* Ta(110) on NbC(001) (rock salt structure): ML-r2SCAN+rVV10 (remark: this method failed a lab check) work of separation W$_{sep}$ 3.88 J/m2